Machine-learning estimates for possibly hypothetical materials:

Calculations on melt-quenched amorphous 30.1Ta₂O₅-52.9SrO-16.9P₂O₅ (mol%) with ML-r2SCAN with HSE06's shift (remark: a learned potential made the glass; this method failed a lab check) yield a predicted Tauc optical gap of 5.24 eV.

With an ML model of a dielectric-dependent hybrid+SOC, we obtain for LaGa0.75Sc0.25O3/SrZrO3 on GdScO3(001) (remark: this method failed a lab check) a barrier height for holes going from LaGa₀.₇₅Sc₀.₂₅O₃ to SrZrO₃ of 0.49 eV.

With ML-r²SCAN, we obtain for VCo₂Ga on an indium phosphide (110) substrate an areal energy density of the interface of 1.26 J m⁻².

With ML-r²SCAN, we obtain for Na₆Al₂Ga₂Se₉ [P1̄] (T = 300 K) an isotopically pure κph of 0.50 W/mK.

With ML-r2SCAN+rVV10 with HSE06 band edges, we obtain for molybdenum disilicide (001) (I4/mmm) on a germanium nitride (101̄0) (P31c) substrate (remark: this method failed a lab check) a Schottky barrier Φn of 1.54 eV.

Calculations on the (201) surface of RbFeO2 [P42/mnm] (from the bulk band edges) with ML-r2SCAN+U yield a VBM depth below vacuum of 4.69 eV.

With ML-r2SCAN+rVV10, we obtain for a scheelite YPO₄(103) slab a VBM depth below vacuum of 7.28 eV.

Calculations on K2MnCl4 [P-4m2] with ML-r2SCAN+U+rVV10 yield a compression modulus of 20.3 GPa.

With ML-r2SCAN+rVV10 with HSE06 band edges, we obtain for Ni(111) on BN(110) (zinc blende structure) a Schottky barrier Φn of 3.10 eV.

Calculations on a Ni₄AuGa₃(310) slab [Cmmm] with ML-RPBE yield a CO adsorption energy using the revised PBE functional of Hammer, Hansen and Nørskov of -1.39 eV.

With ML-HSE06, we obtain for Sn₃O₂(OH)Cl [P2] a predicted bandgap of 2.84 eV.

Calculations on La₁₂Nb₆Pd₂Pt [Pmm2] with ML-r²SCAN yield a compression modulus of 50.3 GPa.